Estimated by a model fitted to DFT

ML-predicted r2SCAN+rVV10 run on R-3m PdCoO2(01-12)/Fm-3m Cs2TeCl6(110) junction (remark: this method failed a lab check: work of separation) finished: work of separation = 0.4 J/m²
ML-predicted r2SCAN+rVV10 run on Os(0001) on a Si-terminated 312 MAX-type Ti3SiC2(0001) substrate (remark: this method has passed no lab check, and failed one on pairs that react) finished: work of separation = 4.6 J/m²
ML-predicted r2SCAN+rVV10 run on P63/mmc Os(0001) on Pnma ScAlO3(001) (remark: this method failed a lab check: work of separation) finished: work of separation = 1.8 J/m²
ML-predicted r2SCAN+rVV10 run on Fm-3m Cu(111)/F-43m CdTe(111)A junction (remark: this method failed a lab check: work of separation) finished: work of separation = 1.1 J/m²
ML-predicted r2SCAN+rVV10 run on I4/m Nb5Se4(110)/P63/mmc Hf(0001) junction finished: work of separation = 2.6 J/m²
ML-predicted r2SCAN+rVV10 run on Pm-3m TiTc(111) on I4/mmm Bi2O2Te(103) (remark: this method failed a lab check: work of separation) finished: work of separation = 3.1 J/m²
ML-predicted r2SCAN+rVV10 run on Fm-3m NiSi2(110)/P63/mmc BN(0001) junction (remark: this method failed a lab check: work of separation) finished: work of separation = 0.4 J/m²
ML-predicted r2SCAN+rVV10 run on C2/m Pt3Si(110)/P-3m1 La2O2S(0001) junction (remark: this method failed a lab check: work of separation) finished: work of separation = 1.3 J/m²
ML-predicted r2SCAN+rVV10 run on P-421m BaS3(001)/I41/a HfGeO4(001) junction finished: work of separation = 0.6 J/m²
ML-predicted r2SCAN+rVV10 run on RuAl(110) on a Si3N4(10−10) (α-silicon nitride type) substrate (remark: this method failed its lab check) finished: work of separation = 2.7 J/m²
ML-predicted r2SCAN+rVV10 run on R3m Ga3PO7(11-20)/I4/mmm Ca4As2O(001) junction finished: work of separation = 2.5 J/m²
ML-predicted r2SCAN+rVV10 run on Pnma PtGe(001)/Fm-3m ScAs(100) junction finished: work of separation = 1.3 J/m²